Estimates for ideal, clean interfaces

| compound | functional | remark | work of separation [J/m²] |
|---|---|---|---|
| film of NiSb (10-11) (P6_3/mmc) on NiSb2 (101) (Pnnm) | ML-predicted r2SCAN+rVV10 | - | 1.87 |
| P63/mmc Ta2AlC(0001) on P4/mmm TiAlN2(001) [rock salt (100)] | ML-predicted r2SCAN+rVV10 | - | 3.29 |
| film of MgAu (111) (Pm-3m) on CuAu3 (100) (Pm-3m) | ML-predicted r2SCAN+rVV10 | - | 2.58 |
| film of WC (11-20) (P-6m2) on Ca2AsI (0001) (R-3m) | ML-predicted r2SCAN+rVV10 | this method failed a lab check: work of separation | 0.43 |
| film of WB2 (0001) (P6_3/mmc) on AlAs (110) (F-43m) | ML-predicted r2SCAN+rVV10 | this method failed a lab check: work of separation | 2.88 |
| film of Zr2Si (101) (I4/mcm) on Ni3Si (111) (Pm-3m) | ML-predicted r2SCAN+rVV10 | - | 3.7 |
| Fd-3m LaRu2(111) on Fm-3m Li2O(111) | ML-predicted r2SCAN+rVV10 | this method failed a lab check: work of separation | 0.96 |
| film of LaSn3 (111) (Pm-3m) on Co2MnSi (111) (Fm-3m) | ML-predicted r2SCAN+rVV10 | - | 2.97 |
| Os(0001) on NbO(110) (niobium monoxide structure) | ML-predicted r2SCAN+rVV10 | this method has passed no lab check, and failed one on pairs that react | 4.03 |
| film of RbTbSe2 (0001) (R-3m) on Y2GeO5 (110) (C2/c) | ML-predicted r2SCAN+rVV10 | - | 0.39 |
| film of ZrTe2 (0001) (P-3m1) on SrMg2As2 (0001) (P-3m1) | ML-predicted r2SCAN+rVV10 | this method failed a lab check: work of separation | 0.46 |
| P4/mmm TiAl(110) on Cmc21 BaZnF4(010) | ML-predicted r2SCAN+rVV10 | this method failed a lab check: work of separation | 0.73 |
| film of Ru4Si3 (001) (Pnma) on Bi (01-12) (R-3m) | ML-predicted r2SCAN+rVV10 | - | 2.04 |
| I-42d CaGeN2(110) on C2/c GdNbO4(010) | ML-predicted r2SCAN+rVV10 | - | 1.29 |
| film of Hf3Te2 (001) (I4/mmm) on CaO (100) (Fm-3m) | ML-predicted r2SCAN+rVV10 | this method failed a lab check: work of separation | 0.37 |
| film of GeSe (001) (Pnma) on BaF2 (111) (Fm-3m) | ML-predicted r2SCAN+rVV10 | - | 0.19 |